ML estimates for possibly hypothetical materials (not first-principles results):

Calculations on orthorhombic BaP$_{4}$Te$_{2}$ (Pnma) with ML-r²SCAN and r²SCAN+rVV10 yield a total (electronic + ionic) dielectric constant of 15.1. With ML-r²SCAN, we obtain for triclinic Lu$_{4}$Zr$_{3}$O$_{12}$ (P$\bar{1}$) a total (electronic + ionic) dielectric constant of 19.4. With ML-HSE06, we obtain for tetragonal AgCuPO$_{4}$ (I$\bar{4}$) a total (electronic + ionic) dielectric constant of 9.0. Calculations on cubic Cu$_{2}$SO (Fm$\bar{3}$m) with ML-r²SCAN yield a total (electronic + ionic) dielectric constant of 16.8. Calculations on triclinic Y$_{3}$BiO$_{7}$ (P$\bar{1}$) with ML-r²SCAN yield a total (electronic + ionic) dielectric constant of 19.6. Calculations on monoclinic HfSnF$_{6}$ (P2/c) with ML-r²SCAN and r²SCAN+rVV10 yield a total (electronic + ionic) dielectric constant of 16.6. Calculations on monoclinic CaNb$_{2}$O$_{6}$ (P2$_{1}$/m) with ML-r²SCAN yield a total (electronic + ionic) dielectric constant of 22.9. With ML-r²SCAN and r²SCAN+rVV10, we obtain for tetragonal Y$_{4}$Ga$_{5}$SbTe$_{2}$Se$_{6}$ (P4$_{2}$/m) a total (electronic + ionic) dielectric constant of 20.5. With ML-r²SCAN and HSE06, we obtain for rhombohedral CaBiF$_{6}$ (R$\bar{3}$) a total (electronic + ionic) dielectric constant of 6.52. Calculations on monoclinic Mg$_{2}$LaAsO$_{6}$ (Pc) with ML-r²SCAN yield a total (electronic + ionic) dielectric constant of 16.9. With ML-HSE06, we obtain for orthorhombic ZrSn$_{7}$O$_{16}$ (Immm) a total (electronic + ionic) dielectric constant of 12.9. With ML-r²SCAN, we obtain for rhombohedral Pb$_{4}$SeS$_{3}$ (R$\bar{3}$m) a total (electronic + ionic) dielectric constant of 160. With ML-r²SCAN, we obtain for orthorhombic SrBi$_{2}$F$_{8}$ (Fmm2) a total (electronic + ionic) dielectric constant of 21.7. Calculations on AgBiF4 (I4/mcm) with ML-r²SCAN yield a total (electronic + ionic) dielectric constant of 26.3. Calculations on tetragonal MnGaAlS$_{4}$ (I$\bar{4}$) with ML-r²SCAN, with HSE06's ε∞ yield a total (electronic + ionic) dielectric constant of 7.6. Calculations on orthorhombic GaF$_{2}$ (Pnma) with ML-r²SCAN+U and HSE06 yield a total (electronic + ionic) dielectric constant of 19.4. With ML-r²SCAN, we obtain for rhombohedral CsPd$_{2}$O$_{3}$ (R$\bar{3}$m) a total (electronic + ionic) dielectric constant of 8.9. Calculations on tetragonal Ca$_{4}$Y$_{8}$TeO$_{15}$ (P4$_{2}$/mbc) with ML-r²SCAN+U and HSE06 yield a total (electronic + ionic) dielectric constant of 13.8. With ML-r²SCAN, we obtain for NaBaSr4GeSe5 (Amm2) a total (electronic + ionic) dielectric constant of 12.5. With ML-r²SCAN, we obtain for MgAu2S4 (P21) a total (electronic + ionic) dielectric constant of 9.7. With ML-r²SCAN, we obtain for LiInF4 (Pbcn) a total (electronic + ionic) dielectric constant of 7.5. With ML-r²SCAN and HSE06, we obtain for Ba2CuIrO6 (Fm-3m) a total (electronic + ionic) dielectric constant of 28.6. Calculations on tetragonal Sr$_{2}$CaCu$_{2}$HgO$_{6}$ (P4/mmm) with ML-r²SCAN and HSE06 yield a total (electronic + ionic) dielectric constant of 12.3. Calculations on triclinic Cu(SCN)$_{2}$ (P$\bar{1}$) with ML-r²SCAN+rVV10 and HSE06 yield a total (electronic + ionic) dielectric constant of 6.14.